Estimates, from a fitted model

Each compound, then its ML-estimated work function [eV]
ZrSe0.6S1.4: 5.30
CePt3B0.46Si0.54: 4.05
Fe2K2SiSe4S: 3.98
Sn3Er4Ba2Ge6Te20: 4.79
Fe0.62Co0.38As2: 4.96
SnZr: 4.05
ZrC0.182Ir0.728: 4.01
Nd0.92W0.08B5.86: 3.08
BiCs2I5Cl4: 5.00
La0.18Sr0.82B6 (space group Pm-3m, no. 221): 2.72
gallium monoxide (GaO): 5.05
Sc2P2PdSe10: 5.27
nickel dioxide (NiO2): 7.60
Pd2CsP2: 1.53
rubidium tin trichloride (RbSnCl3) (space group Pm-3m, no. 221): 4.91
P0.988As0.012: 4.31